Machine-learning estimates for materials that may not exist:

Compound	Symmetry	Case	Theory	Remark	Result
largely disordered Zr3Rh/HfO2 interface, interfacial oxygen 4.5 nm⁻²	-	-	ML-r2SCAN	a learned potential made the glass; this method failed a lab check	effective work function 3.6 eV
NaCa2Sb2	No. 122	-	ML-r2SCAN+rVV10	-	G-modulus 17 GPa
MoSmO4F(010) surface	No. 14	from the bulk band edges	ML-r2SCAN	4f levels left out	ionisation energy 8.7 eV
La2CaTe4	No. 122	-	ML-r2SCAN+rVV10	-	direction-averaged phonon thermal conductivity of the isotopically pure crystal at 300 K from the Boltzmann transport equation with r2SCAN 1.0 W/(m·K)
NiNb(112) surface	No. 59	-	ML-r2SCAN	-	work function 4.4 eV
Na4Li8Sn3O12	Cmcm	Li vacancy	ML-r2SCAN with HSE06 band edges	further charges may be stable	charge-state transition level (0/-) referenced to the VBM 1.4 eV
Sn2FeCaO6	No. 137	at a temperature of 300 K	ML-r2SCAN+U	-	isotope-pure lattice thermal conductivity (LTC) 4 W/(m·K)
SnY2Te4	No. 74	-	ML-HSE06	-	estimated band gap 1.1 eV
Rh3Al2O5F5	No. 29	-	ML-r2SCAN	-	effective mass of a hole (m*h) 7 mₑ
Zr0.2Si0.8O2/In2AsP gate stack	-	-	ML-r2SCAN with hybrid band edges	a learned potential made the glass; this method failed a lab check	ΔEc (Si0.8Zr0.2O2 minus In2AsP) 4.3 eV
CoGe3Pd6Rh6	Amm2	-	ML-r2SCAN, from the Fermi surface	-	average plasma frequency ωp 3.3 eV
Al9GaIn2Sb12(10-1) surface	No. 6	from the bulk band edges	ML-HSE06	-	ionisation energy 5.0 eV
melt-quenched amorphous Sn6Ge24Te70 (at.%)	-	-	ML-r2SCAN+rVV10	a learned potential made the glass	gravimetric density 5.5 g/cm³
C16H14S2(010) surface	No. 2	-	ML-r2SCAN+rVV10	-	ionisation energy 4.9 eV
ZrSc4N2	No. 139	one nitrogen and one scandium atom with their lattice sites swapped, charge: 0	ML-r2SCAN	-	formation energy of a close antisite pair 8.0 eV
Na3LaMn3O15As3	No. 176	-	ML-r2SCAN+U	-	estimated band gap 1.5 eV